Estimates, from a fitted model

# ML-estimated longitudinal speed of sound [km/sec]; ML-estimated thermal conductivity κ [W/(cm K)]; ML-estimated heat of formation [eV/atom]; ML-estimated atomic volume [Å³]; ML-estimated bulk modulus [GPa]
Ba₀.₉Mn₀.₁Fe₂S₂.₂₆Se₀.₅₉: 3.86, 0.0146, -1.1, 22.4, 41.6
Ca₀.₆Ni₂.₄Al₂Si₃O₁₂: 8.9, 0.055, -2.8, 9.43, 188
CsI₃Sr: 2.26, 0.0056, -1.9, 47.7, 12.9
BiCr₂SbYb: 3.35, 0.0451, -0.37, 22.8, 56
Ga₀.₀₂Cu₂Ge₀.₉₈Se₃ [Imm2, no. 44]: 3.71, 0.0178, -0.30, 21.7, 52
SbTe₂.₉AsS₀.₁: 2.95, 0.0076, -0.09, 29.9, 36.0
BiGdO₃: 4.00, 0.0147, -2.5, 15.58, 86
MgSiS2: 6.2, 0.0460, -1.2, 19.04, 51
CaIn₄Lu₂O₁₀: 5.7, 0.0292, -2.7, 12.98, 165
In₀.₉₉Ga₀.₀₁P: 4.88, 0.335, -0.36, 25.3, 69
Ca₇F₁₂I₂: 4.82, 0.0286, -3.9, 16.92, 51
YTiMo: 4.59, 0.135, -0.05, 20.9, 88
AsSi₆: 7.5, 0.171, -0.06, 20.1, 81
SmNi₀.₉₅Co₀.₀₅Sb: 4.44, 0.0253, -1.0, 21.5, 91
Ba₀.₄₂Ni₄Sb₅.₈Si₆.₂: 5.1, 0.190, -0.25, 19.41, 93
sodium trifluorostannate: 3.14, 0.0133, -2.6, 16.65, 21.0